Approximate values from a learned model for materials that may not exist.

According to ML-r²SCAN+rVV10, a-In32Ge15Te5Se48 (remark: a learned potential made the glass) has a mean bond length of 2.65 Å.

According to ML-DFT-r2SCAN, orthorhombic B4Fe3Ir (Pmm2) has an elastic constant (C66) of 161 GPa.

According to ML-DFT-r2SCAN, triclinic BeCu3S4 (P-1) has an elastic constant (C11) of 118 GPa.

According to ML-DFT-r2SCAN, Y2FeCoIr2Al2 (P-4m2) has a states at Fermi level of 0.40 per eV per atom.

According to ML-DFT-r2SCAN, rhombohedral Bi3InMg8N4Pu4 (R-3m) has a bulk over shear modulus of 1.7.

According to ML-DFT-r2SCAN, rhombohedral CaRh8Y3 (R3m) has a universal anisotropy index of 0.28.

According to ML-DFT-r2SCAN, SrCa7Si16Ru8 (I-42d) has an interband ε2 (1.5 eV) of 17.

According to ML-r²SCAN+rVV10, Fm-3m MgS(100) on P63/mmc CaIn2P2(10-10), fit 2 has a shortest distance across of 2.7 Å.

According to ML-DFT-r2SCAN, a neutral Ag vacancy in ScNi4Ag3 (I4/mmm) has a change of the net moment by a vacancy of 0.00 μB.

At the ML-DFT-HSE06 level, monoclinic La2Si2O7 (lanthanum disilicate) (C2/c) shows a density of 4.6 g/cm³.

At the ML-r²SCAN+rVV10 level, tetragonal In2Se8Zn5 (I-4m2) shows a Young's modulus of 64 GPa.

According to ML-DFT-r2SCAN, FeMnO2 (I41/amd) has a density of 5.5 g/cm³.

At the ML-r²SCAN+rVV10 level, Sc6IrO5 (C2/m) shows a density of 5.9 g/cm³.

According to ML-r²SCAN+rVV10, monoclinic Br3H4NSr (P21) has a distance to the next valence band of 0.01 eV.

At the ML-DFT-r2SCAN level, hexagonal P9UW13 (P-6m2) shows a states at Fermi level of 0.41 per eV per atom.

According to ML-r²SCAN+rVV10 shifted to the HSE06 gap, monoclinic As12Bi2Cs3Sr12Y (P2/m) has a birefringence at long wavelengths of 0.11.

At the ML-DFT-r2SCAN level, orthorhombic Fe6Ge3Hf3Si2 (Cmcm) shows a largest spin moment within a sphere of 2.4 μB.

At the ML-DFT-HSE06 level, monoclinic Cl4F2Na2Sn (C2/m) shows a predicted least direct gap of 4.7 eV.

According to ML-DFT-r2SCAN, orthorhombic Al7CuO14W (Pmc21) (T/K = 300) has an isochoric heat capacity of 2.6 MJ/(m³ K).

At the ML-r²SCAN+rVV10 level, Ra2ClBrF2 (P4mm) shows an electron mass (in the ab plane) of 0.4 m_e.

According to ML-DFT-r2SCAN, Pd2InSb (I-4m2) has a least unscreened plasma energy over polarisations of 4.7 eV.

At the ML-DFT-r2SCAN level, orthorhombic Ba3C2Cr4N6Pt (Cmcm) shows a resistivity times mean free path of 71 ×10⁻¹⁶ Ω m².

At the ML-DFT-r2SCAN level, Hf11TiN16 (P-4) shows a largest shear d of 14 pC/N.

According to ML-r²SCAN+rVV10, tetragonal AgRhTe2 (I-42d) has a Young's modulus of 45 GPa.